Surrogate-model predictions

zinc-blende InP (space group F-43m), Ga_P-Si_In complex
functional: estimated HSE06
fixed-charge binding energy (q = -1): 1 eV

rutile (TiO2), Fe on Ti's site next to interstitial F
functional: surrogate HSE06
binding energy (positive if they attract) (between neutral defects): 0.28 eV

polar orthorhombic HfO2, nearest-neighbor pair of Sr replacing a Hf atom and Na replacing a Hf atom
functional: surrogate HSE06
remark: shallow levels aren't counted
-3/-5 thermodynamic level below the CBM: 3.86 eV

zinc-blende CdTe (space group F-43m), complex of a Mg_Cd substitution and Si substituting for Cd
functional: ML-estimated HSE06
remark: shallow levels aren't counted
+2/0 charge-state transition energy above the VBM: 1.3 eV

rutile GeO2, nearest-neighbor pair of zinc replacing a germanium atom and silicon in place of one germanium atom
functional: surrogate HSE06
fixed-charge binding energy (q = 0): 0.33 eV

Al2O3, interstitial Ag in charge state +2, θ-phase
functional: ML-HSE06
diffusion barrier: 0.55 eV

ZnO (space group P63mc), diffusing In interstitials in charge state +1, wurtzite
functional: ML-predicted r2SCAN
energy barrier for diffusion (excluding formation): 0.87 eV

hafnon, HfSiO4, O-site As with an adjacent O vacancy, q = +1
functional: ML-r2SCAN
hopping barrier for long-range diffusion: 2.65 eV

InGaZnO4 (space group P2/m), nearest-neighbor pair of gallium in place of one zinc atom and iron on the indium site, an ordered alloy
functional: ML-estimated HSE06
remark: shallow levels aren't counted
position of the +2/+1 level above the VBM: 0.01 eV

α-quartz SiO2, nearest-neighbor pair of a vacant O site and Lu at a Si site
functional: ML-estimated HSE06
complex binding energy, Lu_Si(-1) + v_O(0) → Lu_Si–v_O(-1): 0.7 eV

cubic In2O3, Be on In's site next to interstitial H
functional: ML-HSE06
energy gain upon Be_In(0) + H_i(+1) → Be_In–H_i(+1): 0.65 eV

h-BN (space group P63/mmc), complex of an extra, interstitial Li atom and an extra, interstitial N atom
functional: ML-predicted HSE06
remark: shallow levels aren't counted
0/-1 thermodynamic level (from VBM): 3.45 eV

baddeleyite (ZrO2), Li_i interstitial beside Re in place of one Zr atom
functional: surrogate HSE06
remark: shallow levels aren't counted
transition level for +2/+1 relative to the VBM: 3.5 eV

wurtzite AlN, interstitial Be atom as a nearest neighbour of W substituting for Al
functional: ML-predicted HSE06
binding energy (attraction positive) for W_Al(-2) + Be_i(0) → W_Al–Be_i(-2): 1.52 eV

zircon, ZrSiO4, tantalum substituting for silicon paired with a F_i interstitial
functional: ML-estimated HSE06
binding energy (positive if they attract) (between neutral defects): 4.97 eV

rhombohedral perovskite LaAlO3, single Al vacancy next to interstitial C
functional: ML-estimated HSE06
remark: shallow levels aren't counted
+3/+1 thermodynamic level (from VBM): 0.57 eV

2H-WS2, Se occupying one S site paired with the V_W defect at nearest-neighbour distance
functional: ML-estimated HSE06
energy lowering upon pairing, Se_S(0) + v_W(-1) → Se_S–v_W(-1): 0.19 eV

wurtzite GaN, Cl_N-Hf_Ga pair
functional: ML-predicted HSE06
binding energy (positive if they attract) (Cl_N(+2) + Hf_Ga(+1) → Cl_N–Hf_Ga(+3)): -1.14 eV

hexagonal La2O3 (space group P-3m1), Hf atom occupying a La site next to Sn on the La site
functional: ML-estimated HSE06
association energy for Hf_La(+1) + Sn_La(-1) → Hf_La–Sn_La(0): 0.34 eV

Si3N4, Zn_int^0, β-phase
functional: ML-estimated r2SCAN
diffusion barrier: 0.12 eV

cubic ZnTe, Ni on the Zn site paired with a Ni interstitial
functional: ML-estimated HSE06
energy gain upon Ni_Zn(0) + Ni_i(+2) → Ni_Zn–Ni_i(+2): 0.23 eV

wurtzite BeO (space group P63mc), nearest-neighbor pair of an extra, interstitial Li atom and Y at a Be site
functional: estimated HSE06
remark: shallow levels aren't counted
0/-2 level relative to the VBM: 8.94 eV

Ge (space group Fd-3m), Re hopping via vacancies, diamond-cubic, on Ge's site, paired with a vacancy of Ge, charge -1
functional: estimated r2SCAN
migration energy: 1.84 eV

tetragonal rutile SnO2, Mn atom occupying a Sn site paired with a V_Sn vacancy
functional: ML-predicted HSE06
remark: shallow levels aren't counted
ε(-1/-3) above the valence band maximum: 2.25 eV